Estimates, from a fitted model

ML-estimated lattice constant a [Å]
Pd₂SnV (space group I4/mmm), 5.80
TePdRh (space group P-62m), 6.6
SrBa₃K₄F₁₂ (space group R-3m), 6.04
CeNi3S4 (space group Pm-3n), 6.23
YBrO (space group P4/nmm), 3.86
BaNi₄N₁₂ (space group Im-3), 7.3
AlCe₂.₂La₀.₈N₀.₉₅ (space group Pm-3m), 4.95
SrYGe4P7 (space group P63mc), 8.2
Pd₅Au₃ (space group R-3m), 3.32
Te₂Au₄Se (space group I4/mmm), 6.8
Ni₄Ca₇Sb₁₃ (space group P4/m), 8.3
Ni₂H₄C₆Cl₅O₄ (space group R-3), 8.8
GaI (space group P4₂/ncm), 5.16
Na2SbCl4O2 (space group I4/mmm), 7.3
Y2InP2 (space group P4/mbm), 5.35
Ca3TaGa3(GeO7)2 (space group P321), 8.0